Approximate values from a learned model (not first-principles results).

NiGd$_4$O$_7$ [P$\bar{1}$], paired Ni-on-Gd and Gd-on-Ni antisites, charge: 0 | ML-r²SCAN | energy to exchange two nearby atoms: 1.9 eV
Ti8ZrBi7 [Fm-3m], Bi and Zr on each other's sites, charge: 0 | ML-r²SCAN | energy to exchange two nearby atoms: 1.8 eV